Predictions of a model fitted to DFT for possibly hypothetical materials.

Formula	Symmetry	System	Functional	Remark	Result
Cu₂AgSrF₈	I4̄	-	ML-r2SCAN	-	hole effective mass m_h* 17 m_0
MgCd7Te8	F-43m	Cd on Te's site	ML-HSE06	further charges may be stable	donor level (+/0) above E_v 1.1 eV